Estimates, from a fitted model

compound | ML-estimated bulk modulus [GPa]
Zr₂BN = 210
Sb₇Fe₃ = 90
NaTiSe₂O₆ = 41
Nb₂WO₆ = 190
AuS₂ = 34
Ni₀.₉Fe₂.₁Au₁.₁ = 150
Na₉Ga₃Fe₂F₂₄ = 54
KLi₂BN₂ = 50
GdO₂ = 160
Li₃YB = 28
Ge₅AlBi₂ = 54
C₄Os₂O = 230
Pt₃Se = 150
Hf₀.₈Lu₀.₂ = 90
Ce2NSn8 = 65
Gd4GeC4 = 100
I4/mmm Ca₂CoO₂K₂Se₂ = 45
GeFe2As2 = 100
Sc1.77Zr0.3F2.23 = 90
Br₇CsLa₂ = 19
EuCo₀.₂Ni₁.₈P₂ = 90
HfZrSe = 120
Au4SiC4 = 72
EuNiAsF = 73